| Crystal | Symmetry | System | Functional | Result |
|---|---|---|---|---|
| CuZr6N4 | Cmcm | - | ML-r²SCAN | product of resistivity and mean free path 21.5 ×10⁻¹⁶ Ω m² |
| GaHf5 | Cmmm | - | ML-r²SCAN | mass per unit volume 13.0 g/cm³ |
| CaTeO3 | P21/c | - | ML-r²SCAN | predicted minimum direct band gap 4.16 eV |
| MnSb2Te4 | C2/m | at 300 K | ML-r2SCAN+rVV10 | lattice contribution to the thermal diffusivity 0.88 mm²/s |